Task: estimate the ML-r2SCAN+rVV10 result for BL AgAsP$_2$Se$_6$ (remark: this method failed a lab check).
Answer: work of adhesion 0.27 J/m2

Task: estimate the ML-r2SCAN+rVV10 result for BL ThSe$_2$Cl$_2$ (remark: this method failed a lab check).
Answer: work of adhesion 0.23 J/m2

Q: What does ML-r2SCAN+rVV10 give for BL In$_2$S$_5$ (remark: this method failed a lab check)?
A: The work of adhesion is 0.38 J/m2.

Task: estimate the ML-r2SCAN+rVV10 result for BL Nb$_3$Br$_8$ (remark: this method failed a lab check).
Answer: work of adhesion 0.24 J/m2

Task: estimate the ML-r2SCAN+rVV10 result for bilayer Mn2SbTe2 (remark: this method failed a lab check).
Answer: work of adhesion 0.44 J/m2

Q: What does ML-r2SCAN+rVV10 give for BL BaPSe$_3$ (remark: this method failed a lab check)?
A: The work of adhesion is 0.25 J/m2.

Q: What does ML-r2SCAN+rVV10 give for BL ZrTeSe$_4$ (remark: this method failed a lab check)?
A: The work of adhesion is 0.27 J/m2.

Task: estimate the ML-r2SCAN+rVV10 result for BL NbMoS$_4$ (remark: this method failed a lab check).
Answer: work of adhesion 0.38 J/m2

Task: estimate the ML-r2SCAN+rVV10 result for bilayer Lu (remark: this method failed a lab check).
Answer: work of adhesion 0.37 J/m2

Task: estimate the ML-r2SCAN+rVV10 result for BL NbOsSe$_4$ (remark: this method failed a lab check).
Answer: work of adhesion 0.37 J/m2

Q: What does ML-r2SCAN+rVV10 give for BL BiSe$_2$ (remark: this method failed a lab check)?
A: The work of adhesion is 0.34 J/m2.

Task: estimate the ML-r2SCAN+rVV10 result for BL Ta$_2$Pd$_3$Te$_5$ (remark: this method failed a lab check).
Answer: work of adhesion 0.35 J/m2

Q: What does ML-r2SCAN+rVV10 give for BL NbTe$_2$Cl$_2$ (remark: this method failed a lab check)?
A: The work of adhesion is 0.25 J/m2.

Task: estimate the ML-r2SCAN+rVV10 result for BL KSbS$_3$ (remark: this method failed a lab check).
Answer: work of adhesion 0.28 J/m2

Task: estimate the ML-r2SCAN+rVV10 result for BL Cu$_2$WS$_4$ (remark: this method failed a lab check).
Answer: work of adhesion 0.27 J/m2

Q: What does ML-r2SCAN+rVV10 give for bilayer LiNF3Br (remark: this method failed a lab check)?
A: The work of adhesion is 0.23 J/m2.